These calculated values have been blurred a little, so none is exact

At the approximate DFT-HSE06 level, Zn on In's site next to Zn on In's site in zinc-blende InP [F-43m] (remark: the host may rearrange around Zn_In–Zn_In(0)) shows a transition level ε(0/-2) measured from the VBM of -0.22 eV.

At the approximate DFT-HSE06 level, Al on Y's site next to F on O's site in cubic Y2O3 [Ia-3] shows a transition level ε(+2/+1) measured from the VBM of 0.78 eV.

According to approximate DFT-HSE06, a lanthanum-for-zirconium substitution adjacent to a lanthanum-for-zirconium substitution (La_Zr–La_Zr) in HfO4Zr [Pc] (ordered alloy structure) (remark: La_Zr–La_Zr(0) has rearranged away from the named sites; the host may rearrange around La_Zr–La_Zr(0)) has a transition level ε(0/-2) measured from the VBM of 1.18 eV.

At the approximate DFT-HSE06 level, a strontium-for-hafnium substitution adjacent to a scandium-for-hafnium substitution (Sr_Hf–Sc_Hf) in polar orthorhombic HfO2 [Pca2_1] shows a transition level ε(0/-1) measured from the VBM of 0.72 eV.

According to approximate DFT-HSE06, Al on Si's site in 4H-SiC [P63mc] has a transition level ε(0/-1) measured from the VBM of 0.01 eV.

At the approximate DFT-HSE06 level, a zinc-for-gallium substitution adjacent to a nitrogen-for-oxygen substitution (Zn_Ga–N_O) in beta-Ga2O3 shows a transition level ε(+3/+2) measured from the VBM of 1.04 eV.

At the approximate DFT-HSE06 level, antisite boron on the nitrogen sublattice (B_N) in hexagonal BN shows a transition level ε(-1/-2) measured from the VBM of 5.12 eV.

According to approximate DFT-HSE06, As on Ga's site next to Sn on Ga's site in zinc-blende GaAs [F-43m] has a transition level ε(+3/+2) measured from the VBM of 0.09 eV.

According to approximate DFT-HSE06, a gallium vacancy adjacent to a tellurium-for-arsenic substitution (V_Ga–Te_As) in CuAu-I ordered As2GaIn (ordered alloy structure) has a transition level ε(-1/-2) measured from the VBM of 0.66 eV.

According to approximate DFT-HSE06, O on N's site next to Ti on Al's site in wurtzite AlN [P63mc] has a transition level ε(0/-1) measured from the VBM of 5.51 eV.

At the approximate DFT-HSE06 level, a nitrogen vacancy adjacent to an oxygen-for-nitrogen substitution (V_N–O_N) in wurtzite GaN shows a transition level ε(+4/+2) measured from the VBM of -0.08 eV.

At the approximate DFT-HSE06 level, a tantalum-for-zirconium substitution adjacent to a scandium-for-zirconium substitution (Ta_Zr–Sc_Zr) in baddeleyite (O2Zr) shows a transition level ε(0/-1) measured from the VBM of 4.59 eV.

According to approximate DFT-HSE06, the hydrogen interstitial adjacent to the hydrogen interstitial (H_i–H_i) in zincblende GaP (remark: at or just beyond a band edge in HSE06) has a transition level ε(+2/0) measured from the VBM of -0.09 eV.

According to approximate DFT-HSE06, As on C's site next to N on C's site in C [Fd-3m] has a transition level ε(+1/0) measured from the VBM of 3.19 eV.

At the approximate DFT-HSE06 level, an oxygen-for-fluorine substitution adjacent to an oxygen-for-fluorine substitution (O_F–O_F) in CaF2 [Fm-3m] shows a transition level ε(+1/0) measured from the VBM of 4.98 eV.

According to approximate DFT-HSE06, C on O's site in bixbyite In2O3 [Ia-3] (remark: at or just beyond a band edge in HSE06) has a transition level ε(+2/-1) measured from the VBM of 2.74 eV.